Estimated by a model fitted to DFT

4H-SiC, Ag substituting for Si paired with Al in place of one Si atom by ML-predicted HSE06 (remark: shallow levels aren't counted) -> -2/-3 level relative to the VBM 2.03 eV
silicon, Sn_Si-Mn_i complex by ML-predicted HSE06 (remark: shallow levels aren't counted) -> +1/0 charge-state transition energy above the VBM 1.03 eV
polar orthorhombic HfO2, C in place of one O atom paired with Mo substituting for Hf by estimated HSE06 (remark: shallow levels aren't counted) -> location of ε(-4/-6) above the valence band edge 5.75 eV
beta-Ga2O3, complex of cadmium substituting for gallium and substitutional yttrium on the gallium sublattice by estimated HSE06 -> binding energy of the 0 complex 0.06 eV
zinc-blende GaAs, Al on the Ga site paired with a Ga atom occupying an As site by surrogate HSE06 -> energy lowering upon pairing, Al_Ga(0) + Ga_As(0) → Al_Ga–Ga_As(0) 0.23 eV
hexagonal La2O3, Ta_La–V_La complex in the -1 charge state by surrogate HSE06 -> migration enthalpy 2.02 eV
low quartz (SiO2), one H atom in an interstitial position paired with P on the Si sublattice at nearest-neighbour distance by ML-estimated HSE06 -> complex binding energy, P_Si(-1) + H_i(-1) → P_Si–H_i(-2) 0.09 eV
HfZrO4 (space group Pc), Ba on Hf's site next to La on Zr's site, an ordered alloy by estimated HSE06 -> neutral complex dissociation energy 0.46 eV
bixbyite Sc2O3, substitutional strontium on the scandium sublattice paired with a tungsten atom occupying a scandium site by ML-HSE06 (remark: shallow levels aren't counted) -> position of the -1/-2 level above the VBM 5.39 eV
alpha-quartz GeO2 (space group P3121), Ga_Ge-Fe_i pair by ML-HSE06 (remark: shallow levels aren't counted) -> energy of the 0/-1 transition above the valence band top 4.71 eV
diamond, Ag_C-W_C complex by ML-predicted HSE06 -> pair binding energy (Ag_C(-1) + W_C(+1) → Ag_C–W_C(0)) 5.8 eV
CuAu-I ordered InGaAs2 (space group P-4m2), complex of N on the As site and an extra, interstitial Cu atom, an ordered alloy by surrogate HSE06 -> binding energy, neutral complex from neutral partners 0.12 eV
wurtzite AlN, As_N-Zr_Al complex by surrogate HSE06 -> fixed-charge binding energy for As_N(+3) + Zr_Al(+1) → As_N–Zr_Al(+4) -0.91 eV
monoclinic ZrO2, complex of Mn at an interstitial site and Nb at a site normally held by Zr at nearest-neighbour separation by estimated HSE06 -> binding energy for Nb_Zr(+1) + Mn_i(+4) → Nb_Zr–Mn_i(+5) -0.49 eV
bixbyite In2O3, sulfur in place of one oxygen atom next to a Si_In substitution by ML-estimated HSE06 -> complex binding energy with E_F at mid-gap 0.49 eV
zinc-blende ZnSe, single C atom replacing Se with Ta substituting for Zn as its nearest neighbour by estimated HSE06 (remark: shallow levels aren't counted) -> thermodynamic 0/-1 level above the valence band 0.68 eV